ML-r2SCAN+rVV10 with HSE06 band edges predicts that monolayer MoS2 on Cu(100) (remark: this method failed a lab check) has an electron barrier of 0.6 eV.
ML-r2SCAN+rVV10 with HSE06 band edges gives the NiSi2 (110)–ML α-In2Se3 (tetrahedral In down) interface (remark: this method failed a lab check) an electron barrier of 0.6 eV.
ML-r2SCAN+rVV10 with HSE06 band edges gives the Al (111)–ML Bi2Se3 interface (remark: this method failed a lab check) an electron barrier of -0.9 eV.
ML-r2SCAN+rVV10 with HSE06 band edges predicts that monolayer PdSe2 on Os(0001) (remark: this method failed a lab check) has an electron barrier of 1.1 eV.